Estimates, from a fitted model

props['CuScEuO3 (Cmcm, #63)']['ML-estimated fundamental gap'] = '2.57 electron volts'

props['Mg0.74Ni0.26O']['ML-estimated fundamental gap'] = '4.66 electron volts'

props['Au3FeS6']['ML-estimated heat of formation'] = '-0.27 eV/atom'

props['Sc2Sr3Ge3O12']['ML-estimated linear thermal expansion coefficient'] = '8.4 10⁻⁶/K'

props['NdYbO3']['ML-estimated dielectric constant'] = '21.5'

props['Sn13Ho3O4 (Pm-3n, #223)']['ML-estimated a-axis length'] = '4.142 Å'

props['C0.9Si0.1']['ML-estimated fundamental gap'] = '3.61 electron volts'

props['Co2NdLaO6']['ML-estimated highest phonon frequency'] = '662 cm⁻¹'

props['MnCF3']['ML-estimated highest phonon frequency'] = '1050 cm⁻¹'

props['Ag3YS2I2']['ML-estimated fundamental gap'] = '2.00 electron volts'

props['Sr0.079Ba0.6024Cd0.3Ag0.0186F2 (Fm-3m, #225)']['ML-estimated a-axis length'] = '7.20 Å'

props['AgScTe4S10 (space group P4_2/nbc, #133)']['ML-estimated volume per atom'] = '26.2 Å³'